Machine-learning estimates, not calculations

Calculations on the nearest-neighbour configuration of a single Mn interstitial and Sc substituting for Hf in monoclinic HfO2 with ML-predicted HSE06 (remark: shallow levels aren't counted) yield a ε(+2/+1) above the valence band maximum of 2.26 eV.
Calculations on a single F atom replacing Si and C at a site normally held by Si on neighbouring sites in diamond cubic Si (space group Fd-3m) with surrogate HSE06 (remark: shallow levels aren't counted) yield a ε(0/-1) above the valence band maximum of 0.95 eV.
Calculations on the As_C substitutional defect and the H_C substitutional defect side by side in C (space group Fd-3m) with ML-predicted HSE06 (remark: shallow levels aren't counted) yield a 0/-2 level relative to the VBM of 3.48 eV.
Calculations on a single S atom replacing N directly beside substitutional P on the Si site in β-Si3N4 with ML-predicted HSE06 (remark: shallow levels aren't counted) yield a E(+2/0) − E_VBM of 2.56 eV.
Calculations on the Mo_Ga-Mo_Ga complex in beta-Ga2O3 with ML-HSE06 (remark: shallow levels aren't counted) yield a transition level above valence band (+3/+2) of 1.71 eV.
With surrogate HSE06, we obtain for a nearest-neighbor pair of Si in place of one Zr atom and Ga replacing a Zr atom in HfZrO4 (space group Pc) (an ordered alloy) (remark: shallow levels aren't counted) a position of the 0/-1 level above the VBM of 1.13 eV.
Calculations on As in place of one C atom paired with O replacing a C atom in 4H-SiC with ML-estimated HSE06 (remark: shallow levels aren't counted) yield a +3/+1 thermodynamic level (from VBM) of 1.31 eV.
With ML-predicted HSE06, we obtain for one S atom in place of a host N atom and substitutional K on the Ga site on neighbouring sites in wurtzite GaN (remark: shallow levels aren't counted) a +2/+1 ionization level above the VBM of 0.02 eV.
With estimated HSE06, we obtain for the As_Si-Li_Si pair in alpha-quartz SiO2 (space group P3221) (remark: shallow levels aren't counted) a -1/-2 ionization level above the VBM of 3.35 eV.
With estimated HSE06, we obtain for Ta on Ga's site next to Zn on Ga's site in zinc-blende GaAs (remark: shallow levels aren't counted) a thermodynamic charge transition level (+1/0) from the valence band of 0.88 eV.
With ML-predicted HSE06, we obtain for a complex of F substituting for As and Si on the B site in cubic BAs (space group F-43m) (remark: shallow levels aren't counted) a position of the +2/+1 level above the VBM of 0.01 eV.
With ML-HSE06, we obtain for Br replacing a Se atom paired with a La atom occupying a W site in 2H-WSe2 (space group P63/mmc) (remark: shallow levels aren't counted) a +1/0 level, VBM-referenced of 0.07 eV.
Calculations on an extra Cu atom between lattice sites immediately neighbouring Be occupying one B site in h-BN (space group P63/mmc) with surrogate HSE06 (remark: shallow levels aren't counted) yield a +1/0 level relative to the VBM of 1.86 eV.
Calculations on K in an interstitial position paired with vanadium in an interstitial position in zinc-blende SiGe (space group F-43m, No. 216) (compositionally ordered alloy) with surrogate hybrid DFT (HSE06) (remark: shallow levels aren't counted) yield a transition level above valence band (+1/0) of 0.96 eV.
With surrogate HSE06, we obtain for Zr replacing an Al atom beside Sb substituting for Al in wurtzite AlN (space group P63mc) (remark: shallow levels aren't counted) a thermodynamic +1/0 level above the valence band of 4.16 eV.
Calculations on an O atom at an interstitial site beside a Na_Al substitution in α-Al2O3 with ML-predicted HSE06 (remark: shallow levels aren't counted) yield a transition level above valence band (-2/-4) of 4.96 eV.